compound & space group & functional & result \\
\hline
Sc3ZnGa3Ge2 & P-62m & ML-DFT (r2SCAN) & intraband plasma frequency 3.1 eV \\
Zr$_6$MnVFe$_{16}$ & Cm & ML-DFT (r2SCAN) & intraband plasma frequency 2.4 eV \\
Mn$_5$Al$_2$Ga$_3$Ir$_5$ & P2/m & ML-r2SCAN+rVV10 & intraband plasma frequency 2.7 eV \\
RhSeAs$_3$ & P2$_1$/m & ML-r2SCAN+rVV10 & intraband plasma frequency 1.6 eV \\
Ge$_2$BiPd$_2$Se & P6$_3$/mmc & ML-DFT (r2SCAN) & intraband plasma frequency 4.8 eV \\
Mn12NiOs2Pt & Cm & ML-DFT (r2SCAN) & intraband plasma frequency 2.3 eV \\
Ni$_8$Sn$_9$Ge$_3$ & Pm & ML-DFT (r2SCAN) & intraband plasma frequency 4.8 eV \\
Ba$_{24}$Sr$_4$Ga$_{10}$Ag$_8$Pd$_3$ & P$\bar{4}$m2 & ML-DFT (r2SCAN) & intraband plasma frequency 1.4 eV \\
Hf$_3$Mg$_{10}$Zr$_5$Sc$_2$ & I4/mmm & ML-DFT (r2SCAN) & intraband plasma frequency 2.5 eV \\
MgIr2Cu3 & P6/mmm & ML-DFT (r2SCAN) & intraband plasma frequency 4.4 eV \\
Ti5VGaIr6 & P4/m & ML-DFT (r2SCAN) & intraband plasma frequency 3.1 eV \\
Mo$_4$AuC$_2$As & P$\bar{6}$m2 & ML-DFT (r2SCAN) & intraband plasma frequency 4.6 eV \\
Mn$_8$InCo$_6$Sn$_3$Rh$_6$ & Pmm2 & ML-DFT (r2SCAN) & intraband plasma frequency 3.5 eV \\
ScGeIn2 & P4/mmm & ML-DFT (r2SCAN) & intraband plasma frequency 6.6 eV \\
Zr$_5$Sc$_8$Ga$_2$ & P6/mmm & ML-DFT (r2SCAN) & intraband plasma frequency 2.0 eV \\
YCo2Ga3 & P6/mmm & ML-DFT (r2SCAN) & intraband plasma frequency 2.2 eV \\
Sr$_2$Mg$_3$Ru$_4$Al & P$\bar{4}$m2 & ML-DFT (r2SCAN) & intraband plasma frequency 3.0 eV \\
Mg$_2$TiV$_6$Mo$_2$ & P1 & ML-DFT (r2SCAN) & intraband plasma frequency 1.9 eV \\
LaMg$_4$In$_{15}$ & P4/mmm & ML-DFT (r2SCAN) & intraband plasma frequency 6.1 eV \\
La$_4$Sn$_2$N & I4/mmm & ML-DFT (r2SCAN) & intraband plasma frequency 2.2 eV \\
FeCo$_3$Ir & Amm2 & ML-DFT (r2SCAN) & intraband plasma frequency 5.1 eV \\
Sc$_2$Cr$_4$Ga$_3$C$_3$ & C2/c & ML-DFT (r2SCAN) & intraband plasma frequency 1.4 eV \\
PrZr$_2$Fe$_7$Co$_4$ & P2/m & ML-DFT (r2SCAN) & intraband plasma frequency 3.0 eV \\
Ca$_5$Pu$_3$N$_8$ & R$\bar{3}$m & ML-DFT (r2SCAN) & intraband plasma frequency 0.7 eV \\
Cu$_5$Au$_2$ & C2/m & ML-r2SCAN, from the Fermi surface & directionally averaged Drude plasma energy 7.8 eV \\
LaRuAl$_4$As$_2$ & P4/mmm & ML-DFT (r2SCAN) & intraband plasma frequency 3.3 eV \\
LaCaRu$_{10}$ & Pmmm & ML-DFT (r2SCAN) & intraband plasma frequency 4.5 eV \\
Zr$_3$Ca & P$\bar{3}$1m & ML-DFT (r2SCAN) & intraband plasma frequency 2.6 eV \\
PaInCu$_5$Ag$_3$ & R3m & ML-DFT (r2SCAN) & intraband plasma frequency 4.0 eV \\
Mg$_3$In$_4$Ir$_3$Pd$_6$ & P$\bar{4}$2m & ML-DFT (r2SCAN) & intraband plasma frequency 4.4 eV \\
VTc$_2$Si & P6$_3$/mmc & ML-DFT (r2SCAN) & intraband plasma frequency 4.4 eV \\
AsSi$_2$ & P6/mmm & ML-DFT (r2SCAN) & intraband plasma frequency 8.2 eV \\